# Estimates from a network trained on simulations for known or invented materials

Fm-3m Na2Se(110) on C2/m Sb2AsS2(20-1) | ML-r²SCAN+rVV10 (remark: this method failed a lab check) | work of separation 0.42 J/m2
Fd-3m Ca2Ta2O7(100) on Fm-3m SrO(100) | ML-r²SCAN+rVV10 (remark: this method failed a lab check) | work of separation 1.22 J/m2
Fm-3m Co(110) on P-31m Ta2N(10-10), coincidence cell 2 | ML-r²SCAN+rVV10 (remark: this method failed a lab check) | work of separation 4.18 J/m2
Fd-3m ZrW2(110) on Fd-3m ZnAl2O4(110) | ML-r²SCAN+rVV10 (remark: this method failed a lab check) | work of separation 2.87 J/m2